Approximate values: calculated results with some random noise added.

Here the segregation energy (from the interior of GaAs) for interfacial Be occupying Al or Ga lattice sites in the AlAs/GaAs(001) heterostructure (1.56×10¹⁴ per cm²) is given by approximate HSE06 as about 0.0 eV.
Note that the approximate HSE06 binding energy (positive if they attract) (between neutral defects) for W on Hf's site next to a vacancy of O in HfZrO4 (Pc, an ordered alloy) is 0.41 eV.
For a pair made of the H interstitial and an As-for-Si substitution in alpha-quartz silicon dioxide (P3221, No. 154), the approximate HSE06 metastable transition level below conduction band (0/-1) is 0.49 eV.
Method: approximate HSE06; property: binding energy (positive if they attract) (between neutral defects); structure: a pair made of a Si-for-Ga substitution and a Ge-for-Ga substitution in wurtzite gallium(III) nitride; value: about -0.49 eV.
Q: What is the approximate HSE06 energy relative to the main interface site (as an interstitial, in the interior of Si) for O as an interstitial at the interface of Ge on Si(001) (1.69×10¹⁴ per cm²) (remark: a nearly equal site gives another shift)? A: 0.1 eV.
As for a Σ13(510) CSL boundary in Mo whose atomic site of small local volume is vacant, the segregation energy per defect with approximate r2SCAN (VASP, on a learned potential's structure, cutoff ev: 450, mesh ang: 32, semicore: True) comes out at about -2.82 eV.
Property: metastable transition level below conduction band (+2/+1); system: a pair made of a Ti-for-Hf substitution and a C-for-O substitution in ordered Hf0.5Zr0.5O2 (Pc, No. 7, an ordered alloy); approximate HSE06 value: about 1.7 eV.
The short answer is that the approximate r2SCAN top of the highest hop in which the guest moves for V_{Ga}-mediated Al_{Ga} diffusion in β-gallium(III) oxide (charge state -3) (remark: r2SCAN's barrier changed by -0.31 eV from the smaller supercell to the larger, so it may not be converged in the cell's size) is about 1.44 eV.
For a pair made of the Mg vacancy and a N-for-O substitution in magnesia (Fm-3m, No. 225) (remark: N_O–v_Mg can rearrange into a lower defect), the transition level above valence band (-1/-2) expected from approximate r2SCAN is about 1.7 eV.
Within the approximate HSE06+SOC approximation, the segregation energy from the bulk for Al for Si in plane 2 (site 1, with 2 Ge and 2 Si as neighbours) at a contact of amorphous Ti0.33(Si,Ge)0.67 on Si0.5Ge0.5, sample 3 takes the value about -0.06 eV.
At the approximate r2SCAN level, the free energy of segregation to grain boundaries for Re in Ti at 750 K is about -0.92 eV.
Note that the approximate r2SCAN segregation energy per defect for a Σ17(223) Cu GB (variant 2) with S_Cu at the site of large atomic volume is about -0.79 eV.
Within approximate r2SCAN, the upper bound on the migration barrier (in all three dimensions) for interstitial Ag diffusion in tetragonal stannous oxide (charge state +1) comes to about 2.53 eV.
For Cd on Ga's site next to In on Ga's site in wurtzite GaN (P63mc), the binding energy (positive if they attract) (between neutral defects) expected from approximate HSE06 is about -0.2 eV.
Using approximate HSE06, we find that the energy relative to the main interface site (in place of In, in the interior of In0.25Ga0.75N) for interfacial Cd occupying Ga or In lattice sites in the In0.25Ga0.75N/GaN(0001) heterostructure (2.85×10¹⁴ per cm²) (remark: a nearly equal site gives another shift) is about 0.00 eV.
Property: vacancy formation energy; system: Ga migration by the vacancy mechanism in Ir (Fm-3m, fcc, on Ir's site, paired with a vacancy of Ir); approximate r2SCAN value: about 1.82 eV.
Approximate r2SCAN (Ansatz, on a learned potential's structure, mesh ang: 32) segregation energy per defect for a (11-22) grain boundary in Ru with O in hole 1: about -0.19 eV.
